Surrogate-model predictions

Task: estimate the estimated r2SCAN result for interstitially diffusing Sn, q = 0 in orthorhombic YF3.
Answer: migration enthalpy 0.71 eV

Q: What does ML-estimated HSE06 give for As at a site normally held by N as a nearest neighbour of the As-on-N substitution in wurtzite AlN?
A: The binding energy (attraction positive) for As_N(0) + As_N(0) → As_N–As_N(0) is 0.03 eV.

Task: estimate the estimated HSE06 result for a vacancy of Si next to interstitial Co in diamond cubic Si [Fd-3m] (remark: shallow levels aren't counted).
Answer: position of the -1/-2 level above the VBM 1.11 eV

Q: What does ML-HSE06 give for potassium on the hafnium site paired with rhenium at a hafnium site in monoclinic HfO2 [P21/c]?
A: The complex binding energy with E_F at mid-gap is 1.48 eV.

Task: estimate the estimated HSE06 result for C on P's site next to interstitial F in zinc-blende GaP (remark: shallow levels aren't counted).
Answer: ε(0/-2) referenced to the valence band edge 1.11 eV

Task: estimate the surrogate HSE06 result for the Mo_Ge-Li_i complex in rutile GeO2.
Answer: energy lowering upon pairing, Mo_Ge(+1) + Li_i(+1) → Mo_Ge–Li_i(+2) -0.26 eV

Q: What does estimated HSE06 give for the Mo-on-Ga substitution directly beside As substituting for Ga in β-Ga2O3?
A: The binding energy for all-neutral constituents is 0.1 eV.

Q: What does ML-predicted HSE06 give for a complex of Ca on the Ti site and Ga in place of one Ti atom in rutile TiO2 (remark: shallow levels aren't counted)?
A: The CBM-referenced depth of ε(-1/-3) is 2.61 eV.

Q: What does surrogate HSE06 give for an extra Li atom between lattice sites as a nearest neighbour of Sn occupying one Al site in sapphire (Al2O3)?
A: The equilibrium binding energy at mid-gap is -0.36 eV.

Q: What does ML-estimated r2SCAN give for Ge migration by the interstitial mechanism in ZnSe [F-43m] (zinc-blende, charge -2)?
A: The rate-limiting migration barrier is 0.87 eV.

Q: What does surrogate r2SCAN give for the Y_Cd–V_Cd complex carrying total charge -1 in CdTe [F-43m] (zinc-blende)?
A: The activation energy for migration is 1.25 eV.

Task: estimate the surrogate HSE06 result for the first-neighbour pair formed by the Li_i defect and Sb at a site normally held by Al in zinc-blende AlAs.
Answer: complex binding energy for total charge +2 -0.27 eV

Task: estimate the ML-predicted HSE06 result for the nearest-neighbour configuration of Ni at an interstitial site and a single Al atom replacing Zn in wurtzite ZnO.
Answer: binding energy (positive if they attract) (Al_Zn(+1) + Ni_i(+2) → Al_Zn–Ni_i(+3)) -1.28 eV

Q: What does ML-HSE06 give for Be at a site normally held by W and one Li atom in an interstitial position on neighbouring sites in bulk 2H-WSe2?
A: The stabilization energy of the pair in Be_W(-4) + Li_i(+1) → Be_W–Li_i(-3) is 1.85 eV.

Task: estimate the estimated HSE06 result for the C_N-F_i pair in wurtzite GaN (remark: shallow levels aren't counted).
Answer: distance of the +4/+2 level below the conduction band 2.84 eV

Q: What does ML-predicted r2SCAN give for interstitial B diffusion in ZrO2 [P42/nmc] (tetragonal, charge +1)?
A: The diffusion barrier is 1.36 eV.

Q: What does ML-estimated HSE06 give for the first-neighbour pair formed by F at an interstitial site and the Ti_Ca substitutional defect in fluorite CaF2?
A: The binding energy (positive if they attract) (between neutral defects) is 5.32 eV.

Task: estimate the ML-predicted HSE06 result for Ga on Hf's site next to La on Hf's site in Hf0.5Zr0.5O2 in hafnia's polar orthorhombic form, with Hf and Zr in alternate (001) planes.
Answer: E_B (neutral) 1.11 eV

Q: What does ML-r2SCAN give for interstitial Si diffusion in Ge [Fd-3m] (diamond-cubic, charge 0)?
A: The diffusion barrier is 0.67 eV.

Task: estimate the ML-predicted HSE06 result for mobile interstitial Re carrying total charge +1 in zinc-blende ZnTe.
Answer: kinetic barrier to long-range diffusion 1.16 eV

Task: estimate the ML-predicted HSE06 result for Zr on La's site next to interstitial Cr in hexagonal La2O3 [P-3m1].
Answer: energy lowering upon pairing, Zr_La(+1) + Cr_i(+1) → Zr_La–Cr_i(+2) 0.42 eV

Q: What does ML-estimated HSE06 give for one Na atom in an interstitial position adjacent to an extra Li atom between lattice sites in fluorite CeO2?
A: The pair binding energy for a Fermi level at mid-gap is 0.11 eV.

Q: What does estimated HSE06 give for a complex of a single W atom replacing In and substitutional Se on the P site at nearest-neighbour separation in zinc-blende InP [F-43m] (remark: shallow levels aren't counted)?
A: The +2/+1 ionization level above the VBM is 0.88 eV.

Task: estimate the ML-HSE06 result for a complex of Ag at a Cu site and a H_i interstitial in Cu2O [Pn-3m].
Answer: energy lowering upon pairing, Ag_Cu(0) + H_i(+1) → Ag_Cu–H_i(+1) 0.33 eV

Q: What does ML-estimated HSE06 give for a complex of copper substituting for silicon and nitrogen on the oxygen site in quartz (SiO2) [P3221] (remark: shallow levels aren't counted)?
A: The E(-3/-4) − E_VBM is 6.39 eV.

Q: What does ML-estimated HSE06 give for Ge on Si's site next to interstitial F in Si2N2O [Cmc21]?
A: The reaction energy gain for Ge_Si(0) + F_i(+1) → Ge_Si–F_i(+1) is 0.17 eV.

Q: What does estimated HSE06 give for the complex formed by a B substitutional and a vanadium substitutional in cubic C [Fd-3m] (remark: shallow levels aren't counted)?
A: The (1+/0) defect level above the top of the valence band is 0.5 eV.

Q: What does surrogate HSE06 give for Sb on the Sn sublattice adjacent to Cl occupying one O site in α-SnO?
A: The E_B (neutral) is -0.38 eV.

Q: What does ML-HSE06 give for interstitial Fe beside Be on the In site in bixbyite In2O3 (remark: shallow levels aren't counted)?
A: The transition level for +3/+2 relative to the VBM is 0.55 eV.

Q: What does ML-estimated HSE06 give for Be on Ge's site next to interstitial O in zinc-blende SiGe [F-43m] (an ordered alloy) (remark: shallow levels aren't counted)?
A: The 0/-2 ionization level above the VBM is 0.05 eV.

Task: estimate the ML-estimated HSE06 result for substitutional Hf on the In sublattice paired with La replacing a Zn atom in InGaZnO4 [P2/m] (an ordered alloy).
Answer: binding energy of the +2 complex -0.08 eV

Task: estimate the surrogate HSE06 result for a complex of a single Be atom replacing Si and the Fe-on-C substitution at nearest-neighbour separation in 3C-SiC.
Answer: binding energy (positive if they attract) (Fermi level at mid-gap) 3.32 eV